* CdTe2Tl2 (space group R-3m, no. 166): ML-r2SCAN+rVV10 ΔH_f -0.4 eV atom⁻¹
* Ba2Ag5P (space group I4mm): ML-DFT-r2SCAN ΔH_f -0.3 eV atom⁻¹
* CN5Nb5 (space group C2/m, no. 12): ML-DFT-r2SCAN ΔH_f -1.1 eV atom⁻¹
* C2N14Nb5Re3Sc6 (space group Cmm2, no. 35): ML-DFT-PBEsol ΔH_f -1.3 eV atom⁻¹